Surrogate-model predictions

Crystal	Space group	Case	Functional	Result
low quartz (SiO₂)	-	pair made of an Y substitutional on Si and Li at an interstitial site (Y_Si–Liᵢ)	ML-estimated HSE06	binding energy (positive if they attract) (Y_Si(+1) + Li_i(+1) → Y_Si–Li_i(+2)) 0.03 eV
beta-Si₃N₄	-	pair made of an O substitutional on N and a Se substitutional on N (ON–SeN)	ML-estimated HSE06	binding energy (positive if they attract) (O_N(-1) + Se_N(+1) → O_N–Se_N(0)) 1.21 eV
baddeleyite-type HfO₂	-	pair made of a Ca substitutional on Hf and Ni at an interstitial site (Ca_Hf–Niᵢ)	ML-predicted HSE06	binding energy (positive if they attract) (Ca_Hf(-2) + Ni_i(+3) → Ca_Hf–Ni_i(+1)) 2.15 eV
4H-SiC	P6₃mc, No. 186	pair made of a Cu substitutional on C and a Ga substitutional on Si (CuC–GaSi)	ML-HSE06	binding energy (positive if they attract) (Cu_C(+1) + Ga_Si(0) → Cu_C–Ga_Si(+1)) 1.51 eV
α-Al₂O₃	-	pair made of a W substitutional on Al and a vacancy on the Al sublattice (WAl–VAl)	estimated HSE06	binding energy (positive if they attract) (W_Al(+3) + v_Al(-3) → W_Al–v_Al(0)) 4.08 eV
wurtzite AlN	-	pair made of a Zr substitutional on Al and O at an interstitial site (Zr_Al–Oᵢ)	surrogate HSE06	binding energy (positive if they attract) (between neutral defects) 2.38 eV
wurtzite GaN	P63mc	Mo on Ga's site next to Sc on Ga's site	ML-predicted HSE06	binding energy (positive if they attract) (Mo_Ga(0) + Sc_Ga(0) → Mo_Ga–Sc_Ga(0)) 0.15 eV
diamond cubic Si	-	pair made of Ag on a lattice site and Ag on a lattice site (AgSi–AgSi)	ML-estimated HSE06	binding energy (positive if they attract) (Ag_Si(-1) + Ag_Si(0) → Ag_Si–Ag_Si(-1)) 1.82 eV